Estimated by a model fitted to DFT

formula	method	remark	W_sep [J/m^2]
cubic Xe (110)/tetragonal AlInAs₂ (001) [zincblende (100)]	ML-predicted r²SCAN+rVV10	-	0.2
cubic YIr₂ (111)/cubic Ti₃InN (111)	ML-predicted r²SCAN+rVV10	-	3.8
monoclinic TiO (201̄)/cubic Ca (110)	ML-predicted r²SCAN+rVV10	-	1.6
cubic CoSi₂ (111)/hexagonal WC (101̄0)	ML-predicted r²SCAN+rVV10	-	3.4
orthorhombic LaRh (010)/orthorhombic PtGe (001)	ML-predicted r²SCAN+rVV10	-	2.5
cubic HoRh (110)/trigonal Sc₂C (011̄1)	ML-predicted r²SCAN+rVV10	-	2.4
cubic Ag (110)/cubic Pd (111)	ML-predicted r²SCAN+rVV10	-	2.8
cubic Ge (110)/rhombohedral LaCuO₂ (011̄2)	ML-predicted r²SCAN+rVV10	-	0.9
TiSi₂ (010) [Cmcm]/orthorhombic Ca₂Sn (001)	ML-predicted r²SCAN+rVV10	this method failed a lab check: work of separation	1.6
TiSi₂ (010) [Cmcm]/orthorhombic SrGd₂O₄ (001)	ML-predicted r²SCAN+rVV10	this method failed a lab check: work of separation	2.2
cubic Mg₂Si (111)/orthorhombic Cu₂MgSiSe₄ (010)	ML-predicted r²SCAN+rVV10	-	0.6
calcium hexaboride-type LaB₆ (111) with an Ir (111) overlayer	ML-predicted r²SCAN+rVV10	this method has passed no lab check, and failed one on pairs that react	3.3
orthorhombic HfSi₂ (001)/tetragonal GeO₂ (100)	ML-predicted r²SCAN+rVV10	this method failed a lab check: work of separation	1.7
cubic Ni₃Si (110)/orthorhombic TaB (010)	ML-predicted r²SCAN+rVV10	-	5.4
cubic GaP (111)B/cubic LiI (111)	ML-predicted r²SCAN+rVV10	-	0.6
hexagonal Nb₂GaC (0001)/orthorhombic IrGe (101)	ML-predicted r²SCAN+rVV10	-	4.7
rhombohedral Ti₂O₃ (0001)/cubic Xe (110)	ML-predicted r²SCAN+rVV10	this method failed a lab check: work of separation	0.2
TiSi₂ (111) [Fddd]/hexagonal Co (101̄1)	ML-predicted r²SCAN+rVV10	-	4.2
cubic TbMg (100)/cubic HfIr₃ (100)	ML-predicted r²SCAN+rVV10	-	4.9
orthorhombic PtSi (011)/tetragonal Mo₂B (101)	ML-predicted r²SCAN+rVV10	-	3.6
tetragonal CaMoO₄ (101)/tetragonal RbAlF₄ (100)	ML-predicted r²SCAN+rVV10	-	0.8
cubic HoS (100)/monoclinic ZrTe₃ (101̄)	ML-predicted r²SCAN+rVV10	-	1.1
P-3m1 SnSe2(0001) on I41/amd HfSiO4(101)	ML-predicted r²SCAN+rVV10	-	0.5
tetragonal Cu₂ZnGeTe₄ (100)/cubic TiPtGe (100)	ML-predicted r²SCAN+rVV10	-	1.7